Zr2NbSiGeRh (space group #63) by ML-r2SCAN meta-GGA -> free-carrier plasma frequency 2.9 eV
Ti2Se3S (space group #164) by ML-r²SCAN+rVV10 -> free-carrier plasma frequency 1.0 eV
Sc3Cu2Si3 (space group #63) by ML-r2SCAN meta-GGA -> free-carrier plasma frequency 2.6 eV
Sc2IrIn3Sn4 (space group #115) by ML-r2SCAN meta-GGA -> free-carrier plasma frequency 3.9 eV
Y6Sc6NiIrRh2 (space group #6) by ML-r2SCAN meta-GGA -> free-carrier plasma frequency 1.7 eV
NaNb3N5 (space group Cmcm) by ML-r2SCAN meta-GGA -> free-carrier plasma frequency 2.3 eV
MnCoSi4 (space group #87) by ML-r2SCAN meta-GGA -> free-carrier plasma frequency 2.5 eV
PdRuMoO6 (space group #3) by ML-r2SCAN meta-GGA -> free-carrier plasma frequency 0.8 eV
SbIrTe4 (space group #10) by ML-r2SCAN meta-GGA -> free-carrier plasma frequency 3.2 eV
LaRh2Si (space group #194) by ML-r2SCAN meta-GGA -> free-carrier plasma frequency 3.5 eV
Ba4CO3 (space group #65) by ML-r2SCAN meta-GGA -> intraband plasma energy at the r2SCAN level 1.8 eV
Ca2Mg10ScSn4Pd3 (space group #119) by ML-r2SCAN meta-GGA -> free-carrier plasma frequency 2.7 eV
Ba4CrGa (space group P4/mmm) by ML-r²SCAN+rVV10 -> free-carrier plasma frequency 2.1 eV
Ba3YZn4 (space group #123) by ML-r2SCAN meta-GGA -> free-carrier plasma frequency 3.7 eV
Ta4Nb5Pd (space group P4/mmm) by ML-r2SCAN meta-GGA -> free-carrier plasma frequency 5.8 eV
TlNi4S3 (space group P4/mmm) by ML-r2SCAN meta-GGA -> free-carrier plasma frequency 2.4 eV